These calculated values have been blurred a little, so none is exact

| Crystal | Symmetry | System | Method | Remark | Result |
|---|---|---|---|---|---|
| wurtzite ZnO | P63mc | Si on Zn's site next to a vacancy of Zn | approximate DFT-HSE06 | - | ε(+/0) − E<sub>v</sub> 0.82 eV |
| c-In<sub>2</sub>O<sub>3</sub> | - | Al–N defect pair (Al<sub>In</sub>–N<sub>O</sub>) | approximate DFT-HSE06 | the host may rearrange around Al_In–N_O(+3) | ε(3+/2+) − E<sub>v</sub> 1.5 eV |
| rock-salt MgO | - | N–vacancy defect pair (N<sub>O</sub>–V<sub>Mg</sub>) | approximate DFT-HSE06 | N_O–v_Mg can rearrange into a lower defect | ε(2−/3−) − E<sub>v</sub> 4.64 eV |
| diamond-cubic Ge | Fd-3m | As on Ge's site next to As on Ge's site | approximate DFT-HSE06 | - | ε(+/0) − E<sub>v</sub> 0.4 eV |